| crystal | symmetry | method | total (electronic + ionic) dielectric constant |
|---|---|---|---|
| In4S3 | Pnnm | ML-r2SCAN and r2SCAN+rVV10 | 24.9 |
| ZnCo8Hg3S16 | P1 | ML-r2SCAN and r2SCAN+rVV10 | 17.3 |
| Cu2GeO4 | Fddd | ML-r2SCAN | 8.9 |
| FeNi2S3 | I4/mcm | ML-r2SCANh | 12.3 |